Machine-learning estimates, not calculations

{"formula": "α-quartz silicon(IV) oxide", "case": "complex formed by Si-site Mg and the O self-interstitial (Mg_Si–O_i)", "xc": "ML-HSE", "remark": "shallow levels aren't counted", "(-/2-) double acceptor level above the valence band [eV]": 4.4}
{"formula": "hexagonal La2O3", "sg": "P-3m1", "case": "C on O's site next to Si on La's site", "xc": "ML-HSE", "remark": "shallow levels aren't counted", "(-/3-) transition level below the conduction band [eV]": 0.35}
{"formula": "gallium mononitride", "case": "complex formed by N-site C and Ga-site K (C_N–K_Ga)", "xc": "surrogate HSE", "association energy (isolated defects minus complex) for C_N′ + K_Ga′ -> (C_N-K_Ga)′′ [eV]": 0.2}
{"formula": "monoclinic hafnium(IV) oxide", "case": "complex formed by Hf-site Ba and Hf-site C (Ba_Hf–C_Hf)", "xc": "ML-predicted HSE", "association energy (isolated defects minus complex) for Fermi level at the host's own trapped hole's level [eV]": 1.05}
{"formula": "4H-SiC", "sg": "P63mc", "case": "P on Si's site next to Te on Si's site", "xc": "ML-HSE", "association energy (isolated defects minus complex) for P_Si• + Te_Si• -> (P_Si-Te_Si)•• [eV]": -0.32}
{"formula": "indium monophosphide", "case": "complex formed by the Be interstitial and the Mn interstitial (Be_i–Mn_i)", "xc": "surrogate HSE", "association energy (isolated defects minus complex) for Be_i•• + Mn_i× + e⁻ -> (Be_i-Mn_i)• [eV]": 0.64}
{"formula": "corundum (aluminum(III) oxide)", "case": "complex formed by Al-site Sc and the Cu interstitial (Sc_Al–Cu_i)", "xc": "ML-estimated HSE", "association energy (isolated defects minus complex) for neutral pair from neutral constituents [eV]": 1.16}
{"formula": "elemental silicon", "case": "complex formed by Pd on a lattice site and the Si self-interstitial (Pd_Si–Si_i)", "xc": "ML-estimated HSE", "remark": "shallow levels aren't counted", "(2+/+) double donor level below the conduction band [eV]": 0.99}
{"formula": "c-diindium trioxide", "case": "complex formed by O-site Cl and O-site P (Cl_O–P_O)", "xc": "ML-predicted HSE", "association energy (isolated defects minus complex) for neutral pair from neutral constituents [eV]": 1.05}
{"formula": "monoclinic ZrO2", "sg": "P21/c", "case": "Sb on Zr's site next to Si on Zr's site", "xc": "ML-HSE", "association energy (isolated defects minus complex) for Sb_Zr′ + Si_Zr′′ -> (Sb_Zr-Si_Zr)′′′ [eV]": -0.06}
{"formula": "ordered Hf0.5Zr0.5O2", "sg": "Pc", "case": "complex formed by O-site Se and the K interstitial (Se_O–K_i), an ordered alloy", "xc": "estimated HSE", "association energy (isolated defects minus complex) for Se_O•••••• + K_i• -> (Se_O-K_i)••••••• [eV]": -0.73}
{"formula": "β-Si3N4", "sg": "P63/m", "case": "Na on Si's site next to a vacancy of Si", "xc": "ML-HSE", "association energy (isolated defects minus complex) for Na_Si× + V_Si× -> (Na_Si-V_Si)× [eV]": 3.13}